Estimated by a model fitted to DFT

compound	theory	W_sep [J m⁻²]
cubic LuS(100) covered by tetragonal Ta₂Se(001)	ML-r2SCAN+rVV10	0.8
body-centered cubic Ta(110) covered by rhombohedral Bi(01-12)	ML-r2SCAN+rVV10	2.61